Surrogate-model predictions for known or invented materials (not simulated directly).

| Formula | Method | Density [g/cm³] |
|---|---|---|
| amorphous Y50Si24Mg17Ti9 oxynitride with 13% N | an ML model of a learned potential | 4.23 |